Properties predicted by machine learning for possibly hypothetical materials:

[ML-r2SCAN] hexagonal Cr12P7 (P-6, No. 174), (11-21) facet: surface energy = 1.42 J/m2
[ML-r2SCAN] Yb contact on InGaAs2(001): interface energy = -2.97 J/m2